Estimates from a network trained on simulations (not first-principles results):

When the (1 2 0) surface of Os-Al compound Os$_{3}$Al in P4$_{2}$/n is calculated with ML-r2SCAN+rVV10, the surface formation energy is 3.0 J/m2.
We ran ML-r2SCAN+rVV10 on the (20-1) surface of Pb3CO5 in P21 and found that its surface formation energy is 0.5 J/m2.
We ran ML-DFT (r2SCAN) on the (11$\bar{2}$2) surface of Ta-Pd compound Ta$_{2}$Pd in P$\bar{3}$m1 and found that its surface formation energy is 2.5 J/m2.
We ran ML-DFT (r2SCAN) on the (0 0 1) surface of Ba$_{3}$Sn$_{2}$As$_{4}$ (barium tin arsenide) in C2/c and found that its surface formation energy is 0.4 J/m2.